AlZr4Tb3(10-10) surface (P63mc, hexagonal) by ML-r2SCAN+rVV10 → work function 3.31 eV